ML estimates for real and hypothetical materials (not simulated directly)

ML-r2SCAN run on La3CuTi (Pnma), (010) surface finished: surface energy σ = 0.89 J/m2
ML-r2SCAN+rVV10 run on Mg₀.₄Ba₀.₃₅La₀.₂₅O₁.₁₂₅ glass (remark: a learned potential made the glass) finished: ΔE_f = -3.06 eV per atom
ML-r2SCAN+rVV10 run on I41/amd Sn(110) on Pnnm OsAs2(001), fit 2 (remark: this method failed a lab check) finished: interface separation energy = 2.07 J/m2
ML-r2SCAN+D4 run on BaLaMn2S5 (P4/mmm) finished: estimated VBM–CBM gap = 0.00 eV
ML-r2SCAN+rVV10 run on bilayer ScAsSe4 (remark: this method failed a lab check) finished: separation work = 0.272 J/m2
ML-r2SCAN with HSE06's shift run on Ti₀.₆₅Nb₀.₂₅Zr₀.₁O₂.₁₂₅ glass (remark: a learned potential made the glass; this method failed a lab check) finished: estimated Tauc gap energy E_T = 4.07 eV
ML-r2SCAN+U run on Mg7NiS8 (P4/mmm) (remark: without LO-TO splitting) finished: ω_max(Γ) = 355 cm^-1
ML-HSE06 on a learned potential's paths run on germanium(IV) sulfide (No. 166), Ge hopping between interstitial positions, ion charge: 2, path: the easiest finished: E_m = 0.93 eV